Machine-learning estimates, not calculations

estimated HSE06 run on 4H-SiC, As_Si-K_i complex (remark: shallow levels aren't counted) finished: CBM-referenced depth of ε(+2/0) = 0.35 eV